Machine-learning estimates, not calculations

A pair made of Ca at the Ga position and Te at the N position (Ca_Ga–Te_N) in wurtzite gallium mononitride was studied in estimated DFT-HSE06 (remark: shallow levels aren't counted), where its transition level below conduction band (+4/+3) equals 3.12 eV.